Estimated by a model fitted to DFT

surrogate HSE gives a defect pair of interstitial fluorine and interstitial cobalt (F_{i}–Co_{i}) in alpha-gallium nitride an Eb for Co_{i} (q = +2) + F_{i} (q = 0) → (Co_{i}-F_{i}) (q = +2) (isolated defects minus complex) of 1.36 eV.
ML-estimated HSE predicts that Mg on Si's site next to interstitial K in 4H-SiC (space group P63mc) has an Eb for Fermi level at the valence band maximum (isolated defects minus complex) of 0.32 eV.
ML-estimated HSE gives Lu on Hf's site next to Mo on Hf's site in HfO2 (space group Pca21) an Eb for Lu_{Hf} (q = -1) + Mo_{Hf} (q = -1) → (Lu_{Hf}-Mo_{Hf}) (q = -2) (isolated defects minus complex) of -0.09 eV.
estimated HSE gives a defect pair of the oxygen self-interstitial and a boron-for-aluminum substitution (O_{i}–B_{Al}) in corundum (alumina) an Eb for Fermi level at the conduction band minimum (isolated defects minus complex) of 0.41 eV.